Learned estimates of DFT results

Formula & Symmetry & Case & Theory & Remark & Result \\
\hline
CaPdPt & P-6m2 & (11-22) surface & ML-DFT-LDA & - & surface formation energy 1.40 J/m2 \\
Ra3V2O6 & P-1 & (101) surface & ML-r2SCAN+rVV10 & - & IP 1.62 eV \\
tetragonal intermetallic Ba₂Sr₉Ca (001) surface & P4/mmm & - & ML-r2SCAN meta-GGA & - & surface formation energy 0.32 J/m2 \\
NbSi₂(11−21) (C40 type) covered by CuPd(110) & - & - & ML-r2SCAN+rVV10 & this method failed a lab check & work of interfacial separation per unit area 3.75 J/m2 \\